Surrogate-model predictions

| compound | symmetry | system | functional | remark | result |
|---|---|---|---|---|---|
| MgO (magnesium oxide) | - | Cr–Li defect pair (Cr_i–Li_i) | surrogate HSE06 | shallow levels aren't counted | transition level ε(2+/+) measured from the VBM 4.46 eV |
| HfO2 | Pca21 | N on O's site next to a vacancy of Hf | ML-predicted HSE06 | shallow levels aren't counted | transition level ε(0/-) measured down from the CBM 3.58 eV |
| α-Al2O3 | R-3c | C on O's site next to Cd on Al's site | ML-predicted HSE06 | - | association energy (positive means attraction) for neutral pair from neutral constituents 2.81 eV |
| bixbyite yttria | - | vacancy-mediated S diffusion on the O sublattice, q=0 | ML-predicted r2SCAN | - | migration barrier 2.89 eV |
| ZnS | F-43m | Hf migration by the vacancy mechanism, zinc-blende, on Zn's site, paired with a vacancy of Zn, charge -2 | ML-estimated r2SCAN | - | migration barrier 1.7 eV |
| baddeleyite (zirconium dioxide) | - | As–Mn defect pair (As_O–Mn_i) | surrogate HSE06 | - | association energy (positive means attraction) for (As_O–Mn_i)[0] from As_O[-] + Mn_i[+] 0.97 eV |
| GaAs (gallium arsenide) | - | F–In defect pair (F_As–In_Ga) | ML-HSE06 | - | association energy (positive means attraction) for (F_As–In_Ga)[2+] from F_As[2+] + In_Ga[0] 0.32 eV |
| CaF2 (calcium fluoride) | Fm-3m | O–Ni defect pair (O_F–Ni_i) | ML-predicted HSE06 | - | association energy (positive means attraction) for Fermi level in the middle of the gap 1.3 eV |
| HfZrO4 (HZO) | Pc | Be–Ti defect pair (Be_Zr–Ti_Zr), alloy in an ordered configuration | ML-estimated HSE06 | shallow levels aren't counted | transition level ε(-/2-) measured from the VBM 1.37 eV |
| 4H-silicon carbide | - | Au–Si defect pair (Au_Si–Si_C) | ML-HSE06 | shallow levels aren't counted | transition level ε(-/2-) measured from the VBM 2.34 eV |
| β-gallium(III) oxide | C2/m | vacancy–Ga defect pair (V_O–Ga_i) | estimated HSE06 | - | association energy (positive means attraction) for (V_O–Ga_i)[3+] from V_O[0] + Ga_i[3+] 1.1 eV |
| α-quartz germania | - | vacancy-mediated C diffusion on the O sublattice, q=+2 | ML-estimated HSE06 | - | migration barrier 2.87 eV |